These calculated values have been blurred a little, so none is exact

Crystal & Case & Method & +1/0 thermodynamic level (from VBM) [eV] \\
\hline
α-Al2O3 & first-neighbour pair formed by the Ga_Al substitutional defect and one Ga atom in place of a host Al atom & approximate HSE06 & -0.26 \\